Machine-learning estimates, not calculations

- P-3m1 Ta2C(0001) on Fd-3m YRh2(111): surrogate r2SCAN+rVV10 work of separation 4.04 J/m^2
- NbN(100) [Fm3̄m]/BP(110) [F4̄3m]: surrogate r2SCAN+rVV10 (remark: this method failed a lab check: work of separation) work of separation 1.96 J/m^2
- BaSnO₃(110) [Pm3̄m]/RuSe₂(100) [Pa3̄]: surrogate r2SCAN+rVV10 work of separation 1.05 J/m^2
- Pd₇Se₄(110) [P2₁2₁2]/ZrNi₃(101̄1) [P6₃/mmc]: surrogate r2SCAN+rVV10 work of separation 3.68 J/m^2
- TmAu(111) [Pm3̄m]/GaPO₄(0001) [P3₁21]: surrogate r2SCAN+rVV10 (remark: this method failed a lab check: work of separation) work of separation 3.33 J/m^2
- YPt₂(100) [Fd3̄m]/Ir₃Ge₇(100) [Im3̄m]: surrogate r2SCAN+rVV10 work of separation 2.63 J/m^2
- Ti₂O(0001) [P3̄m1]/ZrO₂(001) [P4₂/nmc]: surrogate r2SCAN+rVV10 (remark: this method failed a lab check: work of separation) work of separation 3.65 J/m^2
- Pnma Ir2Si(010) on Pm-3m Sr3SnO(100): surrogate r2SCAN+rVV10 work of separation 2.23 J/m^2
- AgMg(110) on O-ended PdCoO2(0001) (delafossite structure): surrogate r2SCAN+rVV10 (remark: this method has passed no lab check, and failed one on pairs that react) work of separation 3.96 J/m^2
- Pm-3n Mo3Ga(110) on I4/mmm Y2BiO2(101): surrogate r2SCAN+rVV10 work of separation 2.43 J/m^2
- Fm-3m Co2FeAl(111) on Fm-3m YN(100): surrogate r2SCAN+rVV10 (remark: this method failed a lab check: work of separation) work of separation 2.22 J/m^2
- Mo₃Te₄(101̄1) [R3̄]/Tm(0001) [P6₃/mmc]: surrogate r2SCAN+rVV10 work of separation 2.49 J/m^2